crystalline Pt3TaN4 on amorphous ZrO2; ML-DFT (r2SCAN) (remark: a learned potential made the glass; this method failed a lab check); effective work function 4.45 eV
LaBeO2Cl (C2/m), (001) surface; ML-r²SCAN+D4; surface energy 0.42 J/m²
niobium monoxide/gallium phosphide (100) metal-semiconductor junction; ML-r²SCAN with HSE06 band edges (remark: this method failed a lab check); electron barrier 1.23 eV
rhombohedral Ge$_3$Sb$_4$Zn(0001) slab (R3, No. 146); ML-DFT (r2SCAN); surface energy 0.36 J/m²
monoclinic Dy$_{14}$Pb$_3$S$_{24}$ (C2, No. 5); ML-hybrid DFT (HSE06) (remark: 4f levels left out); predicted band gap 2.63 eV
tetragonal BrFe$_3$Ni$_4$ (I4/mmm, No. 139); ML-DFT (r2SCAN); predicted band gap 0.00 eV
cubic Mg$_2$O$_7$Ta$_2$ (Fd-3m, No. 227), Mg$_\text{i}$ migration, ion charge: 2, path: the easiest; ML-r²SCAN on a learned potential's paths; migration barrier 1.21 eV
orthorhombic AlGaN$_2$(100) [wurtzite (11-20)] contacted by tetragonal Ti$_5$Se$_4$(110); ML-r²SCAN+rVV10 with HSE06 band edges (remark: this method failed a lab check); electron barrier 1.82 eV
orthorhombic La$_2$S$_5$(1 0 0) slab (Immm, No. 71); ML-r²SCAN+rVV10; surface energy 0.56 J/m²
KSi2(AsO4)3 (R-3); ML-DFT-PBEsol; shear modulus 56 GPa
CuZn(110) on Mo2C(110) (ζ-Fe2N structure); ML-r²SCAN+rVV10 (remark: this method failed a lab check); work of separation 3.30 J/m²
cubic Al$_2$As$_8$Sn$_3$Zn$_3$ (I-43m, No. 217), temperature: 300; ML-DFT (r2SCAN); mean lattice thermal conductivity with one isotope of each element at 300 K by the Boltzmann equation in r2SCAN 16.3 W/(m K)
monoclinic MoO$_6$Sr$_3$(0 1 0) slab (P2$_1$/c, No. 14), from the bulk band edges; ML-DFT (r2SCAN); ionization potential 6.05 eV
gamma-dicalcium germanate(1 0 0) slab; ML-DFT (r2SCAN); ionization potential 4.65 eV
SrHf$_{0.75}$Zr$_{0.25}$O$_3$/barium titanate heterojunction grown on PbZrO$_3$(001); an ML model of a dielectric-dependent hybrid + SOC (remark: this method failed a lab check); electron barrier from the first layer into the second -2.33 eV
monoclinic F$_5$IrNa (C2/c, No. 15); ML-DFT (r2SCAN); hole mass 6.7 m_e